Rough figures, taken from calculations and perturbed at random.

The change in electron Schottky barrier height that approximate r²SCAN (VASP, relaxed, spin orbit: False) assigns to the Sn_Si point defect in layer 3 of Si₀.₅Ge₀.₅/a-Ni₀.₅₀(Si,Ge)0.50 interface sample 3 (site 3, coordination environment: 1 Ni, 1 Ge, 3 Si) is 0.0 eV.
The approximate r²SCAN (VASP, relaxed, k points: 3) prediction for the change in electron Schottky barrier height of the Se_Si impurity at film site 1 in wide sample 9 of the Si/a-Ti₀.₅₀Si₀.₅₀ interface (local coordination 2 Ti + 2 Si) is about 0.0 eV.
If you need the change in electron Schottky barrier height for the arsenic interstitial at site 3 (2 Ti and 6 Si neighbours) in an amorphous Ti₀.₅₀Si₀.₅₀ contact layer on silicon (sample 6), approximate r²SCAN (VASP, unrelaxed) gives about -0.16 eV.
Property: change in electron Schottky barrier height; system: Sn substituting for Si in plane 4 (site 6, 4 Si neighbors) at the a-Ti₀.₅₀Si₀.₅₀/Si interface, wide sample 6; approximate r²SCAN (VASP, relaxed) value: -0.03 eV.
Approximate r²SCAN (Ansatz, unrelaxed) change in electron Schottky barrier height for S substituting for Si in atomic plane 2 of the interface between amorphous Ti₀.₅₀(Si,Ge)0.50 and Si₀.₅Ge₀.₅ (site 1, coordinated by 3 Ge and 1 Si, sample 11): about -0.8 eV.
If you need the change in electron Schottky barrier height for C in a void of the film (site 1, with no as neighbours) at a contact of amorphous Ti0.50Si0.50 on Si, sample 12, approximate r²SCAN (VASP, relaxed) gives -0.03 eV.
In the case of Ga_Si in the film at the a-Ni₀.₅₀Si₀.₅₀/Si interface (sample 3, site 10, neighbors: 7 Ni, 2 Si), the change in electron Schottky barrier height from approximate r²SCAN (VASP, relaxed) is -0.06 eV.
